Rough figures, taken from calculations and perturbed at random.

The approximate r²SCAN functional places the metastable (-/0) defect level above the top of the valence band for B_{C}–Be_{Si} in 4H-SiC (remark: B_C–Be_Si can rearrange into a lower defect) at about 0.36 eV.
System: C_{N}–In_{Ga} in wurtzite GaN; functional: approximate HSE; metastable (0/+) defect level above the top of the valence band: about -0.02 eV.
Approximate HSE metastable (0/+) defect level above the top of the valence band for Cl_{O}–Na_{Cu} in Cu2O (Pn-3m, #224): 1.3 eV.
The approximate HSE result for the metastable (0/+) defect level above the top of the valence band of Cl_{O}–La_{Zr} in m-ZrO2 is 0.35 eV.
The table lists the approximate r²SCAN metastable (0/+) defect level above the top of the valence band for N_{O}–Si_{Zr} in m-ZrO2 as about 1.31 eV.
Property: metastable (0/+) defect level above the top of the valence band; system: Sn_{In}–Va_{As} in CuAu-type InGaAs2 (ordered arrangement of the alloy atoms); approximate r²SCAN value: 0.3 eV.
Approximate HSE puts the metastable (3-/2-) defect level above the top of the valence band for F on O's site next to a vacancy of O in cubic Sc2O3 (Ia-3) at about 5.14 eV.
The metastable (+/2+) defect level above the top of the valence band for Ge on Al's site next to Zr on Al's site in wurtzite AlN (P63mc), according to approximate PBE0, is 4.98 eV.
